ML estimates for materials that may not exist (not simulated directly):

ML-DFT (r2SCAN) run on ScCuAuAl (space group F-43m) finished: phonon-limited resistivity at 300 K = 26.1 μΩ cm
ML-DFT (r2SCAN) run on SrRh3B2 (space group P6/mmm) finished: phonon-limited resistivity at 300 K = 11.2 μΩ cm
ML-DFT-PBEsol run on Hf3MnRu2C (space group Fd-3m) finished: phonon-limited resistivity at 300 K = 118 μΩ cm
ML-DFT (r2SCAN) run on Ga6Al (space group P4/mmm) finished: phonon-limited resistivity at 300 K = 9.5 μΩ cm